Surrogate-model predictions

Compound	Method	Remark	Work of separation [J/m²]
PdSi(011) [Pnma] deposited on BaHfN<sub>2</sub>(001) [P4/nmm]	ML-predicted r²SCAN+rVV10	this method failed a lab check: work of separation	1.3
V<sub>2</sub>GaC(0001) [P6<sub>3</sub>/mmc] deposited on CsICl<sub>2</sub>(01-12) [R-3m]	ML-predicted r²SCAN+rVV10	this method failed a lab check: work of separation	2.8
Mo<sub>2</sub>N(101) [I4<sub>1</sub>/amd] deposited on V<sub>2</sub>AlC(0001) [P6<sub>3</sub>/mmc]	ML-predicted r²SCAN+rVV10	-	5.1
NbRu(110) [P4/mmm] deposited on Cu<sub>2</sub>GeTe<sub>3</sub>(121) [Imm2]	ML-predicted r²SCAN+rVV10	-	2.7
Pm-3m BaNbO3(100) on Fm-3m NaCl(110)	ML-predicted r²SCAN+rVV10	this method failed a lab check: work of separation	0.9
P42/mnm MoO2(001) on Im-3m Nb(100)	ML-predicted r²SCAN+rVV10	-	3.3
Pm-3m NbO(110) on Im-3m Na(110)	ML-predicted r²SCAN+rVV10	-	0.8
Ti<sub>3</sub>O(0001) [P-31c] deposited on Ca<sub>2</sub>PI(0001) [R-3m]	ML-predicted r²SCAN+rVV10	this method failed a lab check: work of separation	0.8
Pm-3m RuAl(111) on P63/mmc LaSeF(0001)	ML-predicted r²SCAN+rVV10	this method failed a lab check: work of separation	1.5
SmRh(111) [Pm-3m] deposited on BaMg<sub>2</sub>Bi<sub>2</sub>(0001) [P-3m1]	ML-predicted r²SCAN+rVV10	this method failed a lab check: work of separation	2
SnO(001) covered by Au(111)	ML-predicted r²SCAN+rVV10	this method failed a lab check: a work of adhesion's change between two substrates	1.1
Pd<sub>4</sub>Se(001) [P-42<sub>1</sub>c] deposited on Cu<sub>3</sub>Au(100) [Pm-3m]	ML-predicted r²SCAN+rVV10	-	3.8
Cmcm Pd3S(111) on Im-3m Mo(100)	ML-predicted r²SCAN+rVV10	-	4.6
Mo<sub>3</sub>Si(100) [Pm-3n] deposited on RbBr(100) [Fm-3m]	ML-predicted r²SCAN+rVV10	this method failed a lab check: work of separation	0.8
Pmmn Cu3Al(100) on Pnma Ca2SiO4(110)	ML-predicted r²SCAN+rVV10	this method failed a lab check: work of separation	0.6
PbTiO<sub>3</sub>(110) [Pm-3m] deposited on RbGeI<sub>3</sub>(110) [Pm-3m]	ML-predicted r²SCAN+rVV10	-	0.3